These calculated values have been blurred a little, so none is exact.

Result for Ti in W at 800 K, approximate DFT (r2SCAN) level, lowest site segregation energy ΔE_seg: -0.1 eV.
For the Co host with Y solute at T = 450 K, the lowest site segregation energy ΔE_seg expected from approximate DFT (r2SCAN) is -2.4 eV.
Question: For the Pd host with P solute at T = 400 K, what is the lowest site segregation energy ΔE_seg in approximate DFT (r2SCAN)? Answer: -2.22 eV.
Property: lowest site segregation energy ΔE_seg; system: the Ir host with Y solute at T = 450 K; approximate DFT (r2SCAN) value: about -2.07 eV.
In the case of the Al host with Ba solute at T = 450 K, the lowest site segregation energy ΔE_seg from approximate DFT (r2SCAN) is about -3.78 eV.
The approximate DFT (r2SCAN) prediction for the lowest site segregation energy ΔE_seg of the Pt host with Si solute at T = 450 K is about -1.57 eV.
For Rh in Ir at 800 K, we find the approximate DFT (r2SCAN) lowest site segregation energy ΔE_seg to be about -0.02 eV.
Within the approximate DFT (r2SCAN) approximation, the lowest site segregation energy ΔE_seg for the Pt host with Mo solute at T = 700 K takes the value -0.4 eV.
According to approximate DFT (r2SCAN), the lowest site segregation energy ΔE_seg for the Rh host with Pd solute at T = 450 K equals about -0.62 eV.
The approximate DFT (r2SCAN) data give the lowest site segregation energy ΔE_seg for Ru in Al at 750 K as about -0.4 eV.
Estimated lowest site segregation energy ΔE_seg for the W host with Cu solute at T = 450 K (approximate DFT (r2SCAN)): about -1.50 eV.
The approximate DFT (r2SCAN) value of the lowest site segregation energy ΔE_seg for the Ta host with Li solute at T = 650 K is about -1.1 eV.
Property: lowest site segregation energy ΔE_seg; system: the Ni host with C solute at T = 650 K; approximate DFT (r2SCAN) value: -0.71 eV.
The table lists the approximate DFT (r2SCAN) lowest site segregation energy ΔE_seg for C in hcp Co at 500 K as -0.76 eV.
Our approximate DFT (r2SCAN) estimate of the lowest site segregation energy ΔE_seg for Br in Co at 550 K is -1.64 eV.
For the Ta host with Si solute at T = 650 K, the lowest site segregation energy ΔE_seg at the approximate DFT (r2SCAN) level of theory is about -1.67 eV.
According to approximate DFT (r2SCAN), the lowest site segregation energy ΔE_seg for the W host with H solute at T = 700 K equals -1.14 eV.
If approximate DFT (r2SCAN) is used for the Mo host with Ru solute at T = 650 K, the resulting lowest site segregation energy ΔE_seg is about -1.75 eV.
